Approximate values from a learned model for known or invented materials (not first-principles results)

Mg3ZnNi3HgTe8 [P-1], temperature: 300 | ML-r²SCAN+rVV10 | mean lattice thermal conductivity with one isotope of each element at 300 K by the Boltzmann equation in r2SCAN: 1.18 W/(m K)
SiTeS [C2/m, No. 12] | ML-HSE | electronic permittivity: 4.81